Estimates for ideal, clean interfaces

Mo(110) bonded to InTaO<sub>4</sub>(010) by surrogate r²SCAN+rVV10 (remark: this method failed a lab check: a work of adhesion's change between two substrates) => ideal work of separation 2.4 J m-2
ScB<sub>2</sub>(10-11) [P6/mmm] covered by TaS<sub>2</sub>(0001) [P6<sub>3</sub>/mmc] by surrogate r²SCAN+rVV10 => ideal work of separation 2 J m-2
Co<sub>3</sub>O<sub>4</sub>(110) [Fd-3m] covered by IrO<sub>2</sub>(100) [P4<sub>2</sub>/mnm] by surrogate r²SCAN+rVV10 (remark: this method failed a lab check: work of separation) => ideal work of separation 2.5 J m-2
HfTe<sub>3</sub>(001) [P2<sub>1</sub>/m] covered by Ti<sub>3</sub>InN(100) [Pm-3m] by surrogate r²SCAN+rVV10 => ideal work of separation 1.9 J m-2
RuAs<sub>2</sub>(101) [Pnnm] covered by ScAuSn(100) [F-43m] by surrogate r²SCAN+rVV10 => ideal work of separation 2.3 J m-2
ZrGeO<sub>4</sub>(112) [I4<sub>1</sub>/a] covered by Ti<sub>2</sub>N(110) [P4<sub>2</sub>/mnm] by surrogate r²SCAN+rVV10 (remark: this method failed a lab check: work of separation) => ideal work of separation 3.6 J m-2
Ag<sub>3</sub>Sn(001) [Pmmn] covered by MoSi<sub>2</sub>(101) [I4/mmm] by surrogate r²SCAN+rVV10 => ideal work of separation 1.9 J m-2
Sr(001) bonded to B-terminated ScB<sub>2</sub>(11−21) by surrogate r²SCAN+rVV10 (remark: this method has passed no lab check, and failed one on pairs that react) => ideal work of separation 2.3 J m-2